{"compound": "Al3Ga2Mg3Si3Sr3", "space_group": "#115", "method": "ML-r2SCAN", "estimated band-gap energy [eV]": 0.00}
{"compound": "Ir9Nb2Ti", "space_group": "#123", "method": "ML-r2SCAN", "estimated band-gap energy [eV]": 0.00}
{"compound": "La2LiSc2Te8", "space_group": "#216", "method": "ML-r2SCAN+rVV10", "estimated band-gap energy [eV]": 0.00}
{"compound": "As6NiPb", "space_group": "#12", "method": "ML-r2SCAN", "estimated band-gap energy [eV]": 0.00}
{"compound": "Ni10Sc5SrY3", "space_group": "#140", "method": "ML-r2SCAN", "estimated band-gap energy [eV]": 0.00}
{"compound": "Ga2LaPdRh", "space_group": "#119", "method": "ML-r2SCAN", "estimated band-gap energy [eV]": 0.00}
{"compound": "CaLa3Y2Ge2P", "space_group": "P-3", "method": "ML-r2SCAN", "estimated band-gap energy [eV]": 0.00}
{"compound": "Cu7NdO12", "space_group": "#204", "method": "ML-r2SCAN+U", "remark": "4f levels left out", "estimated band-gap energy [eV]": 0.57}